Machine-learning estimates, not calculations

Task: estimate the ML-r²SCAN+rVV10 result for TaRu(110)/MoB2(10-11).
Answer: work of separation 5.13 J/m2

Q: What does ML-r²SCAN+rVV10 give for I41/amd Mo2N(100) on P63/mmc Co(10-10)?
A: The work of separation is 3.57 J/m2.

Task: estimate the ML-r²SCAN+rVV10 result for MoSi2(101)/NbB(010).
Answer: work of separation 4.36 J/m2

Task: estimate the ML-r²SCAN+rVV10 result for P63/mmc ScTe(10-11) on Im-3m Fe(100).
Answer: work of separation 3.22 J/m2

Task: estimate the ML-r²SCAN+rVV10 result for YPt3(110)/WSi2(110).
Answer: work of separation 4.6 J/m2

Task: estimate the ML-r²SCAN+rVV10 result for Os(0001)/SrCuAs(0001) (remark: this method failed a lab check: work of separation).
Answer: work of separation 1.36 J/m2

Q: What does ML-r²SCAN+rVV10 give for Cd(0001) on YTaO4(010) (M′-fergusonite structure) (remark: this method failed a lab check: a work of adhesion's change between two substrates)?
A: The work of separation is 0.5 J/m2.

Q: What does ML-r²SCAN+rVV10 give for Cu(111)/SrO(001) (remark: this method failed a lab check: a work of adhesion's change between two substrates)?
A: The work of separation is 0.9 J/m2.

Q: What does ML-r²SCAN+rVV10 give for NbRh3(110)/Nb5Se4(110)?
A: The work of separation is 2.51 J/m2.

Q: What does ML-r²SCAN+rVV10 give for Au(100)/ScPtSb(100) (remark: this method failed a lab check: work of separation)?
A: The work of separation is 2.25 J/m2.

Task: estimate the ML-r²SCAN+rVV10 result for Im-3m W(110) on Fd-3m ScNi2(111).
Answer: work of separation 4.97 J/m2

Task: estimate the ML-r²SCAN+rVV10 result for V(110)/ZnGa2O4(001) (remark: this method failed a lab check: a work of adhesion's change between two substrates).
Answer: work of separation 2.49 J/m2